Machine-learning estimates, not calculations

| Formula | Theory | Remark | Work of separation [J/m²] |
|---|---|---|---|
| hexagonal Ti₂InN(101̄0)/rhombohedral Y₂C(0001) | ML-estimated r2SCAN+rVV10 | - | 1.5 |
| bcc Ta(110)/cubic ZrO₂(110) | ML-estimated r2SCAN+rVV10 | this method failed a lab check: work of separation | 2.2 |
| tetragonal SnO(001)/orthorhombic Sc₂Se₃(001) | ML-estimated r2SCAN+rVV10 | - | 0.4 |
| film of Au(001) on MgTiO₃(0001) | ML-estimated r2SCAN+rVV10 | this method failed a lab check: a work of adhesion's change between two substrates | 0.8 |
| tetragonal Mo₅Si₃(100)/cubic Tl₂PtCl₆(100) | ML-estimated r2SCAN+rVV10 | this method failed a lab check: work of separation | 1.4 |
| tetragonal V₃B₂(201)/cubic Ge(110) | ML-estimated r2SCAN+rVV10 | this method failed a lab check: work of separation | 3.1 |
| film of Ru(0001) on Si₂N₂O(110) | ML-estimated r2SCAN+rVV10 | this method failed its lab check | 2.1 |
| bcc Cs(110)/tetragonal ZrAl₃(101) | ML-estimated r2SCAN+rVV10 | - | 0.8 |
| cubic TmMg(100)/hexagonal Sr(0001) | ML-estimated r2SCAN+rVV10 | - | 1.4 |
| film of Re(0001) on Nb₂O₅(111) | ML-estimated r2SCAN+rVV10 | this method failed a lab check: a work of adhesion's change between two substrates | 1.6 |
| Ba(110) on NbSi2(11−21) (C40 structure) | ML-estimated r2SCAN+rVV10 | this method has passed no lab check, and failed one on pairs that react | 1.8 |
| cubic CoGa(110)/trigonal ZrTe₂(0001) | ML-estimated r2SCAN+rVV10 | - | 0.6 |